Machine-learning estimates, not calculations

formula  functional  W_sep [J/m²]
LaMg(110)/TaN(10-10) [P-62m]  ML-predicted r2SCAN+rVV10  3.25
TiTc(110)/Ir2P(110)  ML-predicted r2SCAN+rVV10  4.99